Estimated by a model fitted to DFT

Task: estimate the ML-r2SCAN+rVV10 result for CuAlO2(01-12) (R-3m) covered by BaPd(010) (Cmcm) (remark: this method failed a lab check: work of separation).
Answer: work of separation 0.8 J/m²

Task: estimate the ML-r2SCAN+rVV10 result for Sb(0001) on Pd2Si(0001) (Fe2P structure) (remark: this method has passed no lab check, and failed one on pairs that react).
Answer: work of separation 1.3 J/m²

Task: estimate the ML-r2SCAN+rVV10 result for GaSe(0001) (P6_3/mmc) covered by Ag2F(01-11) (P-3m1) (remark: this method failed a lab check: work of separation).
Answer: work of separation 0.6 J/m²

Q: What does ML-r2SCAN+rVV10 give for Pd(111) on B-ended MgB2(10−14) (aluminium diboride structure) (remark: this method has passed no lab check, and failed one on pairs that react)?
A: The work of separation is 3.7 J/m².

Task: estimate the ML-r2SCAN+rVV10 result for Pm-3m Ti3AlN(110) on P-4m2 HgCdTe2(100) [zincblende (110)] (remark: this method failed a lab check: work of separation).
Answer: work of separation 2.4 J/m²

Q: What does ML-r2SCAN+rVV10 give for LaOCl(001) (P4/nmm) covered by Mo2N(001) (I4_1/amd) (remark: this method failed a lab check: work of separation)?
A: The work of separation is 0.8 J/m².

Q: What does ML-r2SCAN+rVV10 give for Pm-3m FeNi3(111) on R-3m YOF(0001) (remark: this method failed a lab check: work of separation)?
A: The work of separation is 0.6 J/m².

Q: What does ML-r2SCAN+rVV10 give for ZrTe3(001) (P2_1/m) covered by AlTi4N3(0001) (P6_3/mmc)?
A: The work of separation is 2.4 J/m².

Task: estimate the ML-r2SCAN+rVV10 result for Fe2B(001) (I4/mcm) covered by Ti2AlC(0001) (P6_3/mmc).
Answer: work of separation 5.1 J/m²

Q: What does ML-r2SCAN+rVV10 give for MoP(0001) (P-6m2) covered by Hf2Si(101) (I4/mcm)?
A: The work of separation is 4.3 J/m².

Task: estimate the ML-r2SCAN+rVV10 result for CdSnP2(110) (I-42d) covered by Ni3C(10-14) (R-3c) (remark: this method failed a lab check: work of separation).
Answer: work of separation 3.1 J/m²

Task: estimate the ML-r2SCAN+rVV10 result for Si(111) (Fd-3m) covered by As(0001) (R-3m) (remark: this method failed a lab check: work of separation).
Answer: work of separation 1.4 J/m²